Estimates for ideal, clean interfaces

| Compound | Method | Remark | Work of separation [J/m²] |
|---|---|---|---|
| P-6m2 MoC(10-11) on I4/mcm Ir3Si(110) | ML-r²SCAN+rVV10 | - | 5.2 |
| cubic CoSb3(110)/cubic Mg2Si(110) | ML-r²SCAN+rVV10 | - | 1.7 |
| Fd-3m YPt2(110) on P-421c Pd4S(100) | ML-r²SCAN+rVV10 | - | 3.2 |
| Cu(111) on a TiAl-terminated Ti3AlN(111) substrate | ML-r²SCAN+rVV10 | this method has passed no lab check, and failed one on pairs that react | 3.7 |
| hexagonal Os(0001)/rhombohedral Sr3V2O8(0001) | ML-r²SCAN+rVV10 | this method failed a lab check: work of separation | 0.9 |
| cubic RbGeI3(110)/cubic RbF(100) | ML-r²SCAN+rVV10 | - | 0.1 |
| cubic PaN(111)/cubic Ti2C(111) | ML-r²SCAN+rVV10 | - | 4.4 |
| Ga(010) on a CdF2(110) substrate | ML-r²SCAN+rVV10 | this method failed a lab check: a work of adhesion's change between two substrates | 1.1 |
| P6/mmm YSi2(11-20) on P4/nmm BaZrN2(001) | ML-r²SCAN+rVV10 | this method failed a lab check: work of separation | 0.7 |
| hexagonal WC(10-10)/hexagonal CuI(0001)B | ML-r²SCAN+rVV10 | this method failed a lab check: work of separation | 0.4 |
| tetragonal Sn(100)/monoclinic AlNbO4(001) | ML-r²SCAN+rVV10 | this method failed a lab check: work of separation | 0.3 |
| cubic VRh3(110)/cubic ZrW2(100) | ML-r²SCAN+rVV10 | - | 6.1 |